Estimated by a model fitted to DFT

Formula & Symmetry & System & Theory & Migration barrier [eV] \\
\hline
GaAs & F$\bar{4}$3m, cubic & carbon diffusing interstitially, zinc-blende, 2- charge state & ML-predicted r2SCAN meta-GGA & 1.03 \\